Source of all values: a machine-learned model estimating the named method's output, not calculations or measurements. Some random noise has been added.

For substitutional Sn on the Si site at the buried interface of Mo (bcc)-covered SiGe(001) (remark: an idealized interface), the segregation energy (best interface site versus semiconductor bulk, negative values favour pile-up) at the estimated r2SCAN level of theory is about -0.1 eV.
Within the estimated r2SCAN approximation, the interfacial segregation energy for an extra Zn atom between lattice sites at the Si(001) face beneath a layer of Pt (remark: an idealized interface) takes the value -3.1 eV.
Estimated r2SCAN | In on a host lattice site at the boundary between Si(111) and a film of TiCu2Al (remark: an idealized interface) | segregation energy (negative when the best interface site is more stable than a site inside the semiconductor) | about -1.3 eV
For the dopant segregation energy for one Sc atom in an interstitial position at the interface between amorphous Hf0.6Mg0.4O1.6 and Si(001) (remark: an idealized interface; a learned potential made the glass), the estimated r2SCAN value is -4.5 eV.
Applied to an interstitial C atom at the interface that Ge(001) forms with CaGe (remark: an idealized interface), estimated r2SCAN gives the interface segregation energy (referenced to the dopant inside the semiconductor, negative if the best interface site attracts it) as -2.3 eV.
For the YS/Si(111) heterointerface hosting As at a site normally held by Si (remark: an idealized interface), estimated r2SCAN gives the segregation energy (best interface site versus semiconductor bulk, negative values favour pile-up) as -1.1 eV.
In estimated r2SCAN, the minimum segregation energy (interface minus semiconductor interior, at the most favourable site) associated with S occupying one Si site placed at the amorphous HfO2-on-Si3Ge(001) interface (remark: an idealized interface; a learned potential made the glass) is about -1.0 eV.
